Formula  Symmetry  Method  Result
monoclinic YNbPd₂Se₅  P2₁/c  ML-r²SCAN  average linear thermal expansion coefficient at room temperature 12.3 ppm/K
cubic Lu₂ZnO₄  Fd3̄m  ML-r²SCAN, quasi-harmonic to first order  r²SCAN orientation-averaged coefficient of linear thermal expansion at room temperature 7.1 ppm/K
monoclinic La₄Re₈BF₃  Pm  ML-r²SCAN  average linear thermal expansion coefficient at room temperature 7.2 ppm/K
SrTa2SiNi  I4/mcm  ML-r²SCAN, quasi-harmonic to first order  r²SCAN orientation-averaged coefficient of linear thermal expansion at room temperature 8.4 ppm/K
rhombohedral Y₂NC₄  R3m  ML-r²SCAN  average linear thermal expansion coefficient at room temperature 7.1 ppm/K
tetragonal Al₂Fe₇Ge₂Ru₇  P4mm  ML-r²SCAN, quasi-harmonic to first order  r²SCAN orientation-averaged coefficient of linear thermal expansion at room temperature 8.5 ppm/K
Ti4TaC4  I4/m  ML-r²SCAN  average linear thermal expansion coefficient at room temperature 5.5 ppm/K
Y3NiAl3Sn2  P-62m  ML-r²SCAN, quasi-harmonic to first order  r²SCAN orientation-averaged coefficient of linear thermal expansion at room temperature 12.9 ppm/K
orthorhombic Ca₅Ga₂P₄  Cmce  ML-r²SCAN  average linear thermal expansion coefficient at room temperature 13.4 ppm/K
monoclinic K₃CeF₇  Cm  ML-r²SCAN+rVV10, quasi-harmonic to first order  r²SCAN orientation-averaged coefficient of linear thermal expansion at room temperature 26.7 ppm/K
orthorhombic Cd₂HfO₄  Pbam  ML-r²SCAN, quasi-harmonic to first order  r²SCAN orientation-averaged coefficient of linear thermal expansion at room temperature 8.7 ppm/K
trigonal Co₃Ni₃B₈  P312  ML-r²SCAN  average linear thermal expansion coefficient at room temperature 8.2 ppm/K
K6LiYV2Cl6F10  Fm-3m  ML-r²SCAN, quasi-harmonic to first order  r²SCAN orientation-averaged coefficient of linear thermal expansion at room temperature 32.7 ppm/K
tetragonal CoIr₄  I4/m  ML-r²SCAN, quasi-harmonic to first order  r²SCAN orientation-averaged coefficient of linear thermal expansion at room temperature 7.2 ppm/K
cubic Mg₅ZrAgGe₃  Pm3̄m  ML-r²SCAN+rVV10, quasi-harmonic to first order  r²SCAN orientation-averaged coefficient of linear thermal expansion at room temperature 17.4 ppm/K
monoclinic Fe₈Co₃Ni  P2₁  ML-r²SCAN  average linear thermal expansion coefficient at room temperature 10.3 ppm/K
monoclinic Ta₅Ru  C2/m  ML-r²SCAN, quasi-harmonic to first order  r²SCAN orientation-averaged coefficient of linear thermal expansion at room temperature 5.9 ppm/K
cubic Ba₉Bi₂B₃O₁₁  I4̄3m  ML-r²SCAN, quasi-harmonic to first order  r²SCAN orientation-averaged coefficient of linear thermal expansion at room temperature 13.2 ppm/K
cubic Sc₃MgC  Pm3̄m  ML-r²SCAN  average linear thermal expansion coefficient at room temperature 8.2 ppm/K
CaCu3Zn2  P6/mmm  ML-r²SCAN  average linear thermal expansion coefficient at room temperature 17.5 ppm/K
cubic Ba₂BiCdO₆  Fm3̄m  ML-r²SCAN, quasi-harmonic to first order  r²SCAN orientation-averaged coefficient of linear thermal expansion at room temperature 14.2 ppm/K
orthorhombic Zr₆FeC₄  Cmcm  ML-r²SCAN, quasi-harmonic to first order  r²SCAN orientation-averaged coefficient of linear thermal expansion at room temperature 6.1 ppm/K
CuCo3  Fm-3m  ML-r²SCAN, quasi-harmonic to first order  r²SCAN orientation-averaged coefficient of linear thermal expansion at room temperature 11.7 ppm/K
orthorhombic TaWNO₄  Pmna  ML-r²SCAN  average linear thermal expansion coefficient at room temperature 1.4 ppm/K